Machine-learning estimates for real and hypothetical materials (not first-principles results).

compound; theory; specific mass [g/cm³]
a-Si20Te61Se19; an ML model of a learned potential; 4.54
a-Al21Ge24Sb25Se30; an ML model of a learned potential; 4.72
amorphous Sb oxynitride with 17% N; an ML model of a learned potential; 4.98
amorphous Si23Ge12Ga5Te60; an ML model of a learned potential; 4.54
amorphous Si66Y34 oxynitride with 20% N; an ML model of a learned potential; 3.50
a-(MgO)0.522(SiO2)0.391(Y2O3)0.087; an ML model of a learned potential; 3.24
a-Ga19Te22Se17S42; an ML model of a learned potential; 4.09
a-(Al2O3)0.417(Y2O3)0.322(SiO2)0.191(TiO2)0.07; an ML model of a learned potential; 3.81
a-Si13As19Sb23Te45; an ML model of a learned potential; 5.26
amorphous Al38Ta34Si28 oxide; an ML model of a learned potential; 4.25
a-Si0.73Sr0.18Y0.09O1.645N0.087; an ML model of a learned potential; 2.98
amorphous Sr51As27La22 oxynitride with 17% N; an ML model of a learned potential; 4.71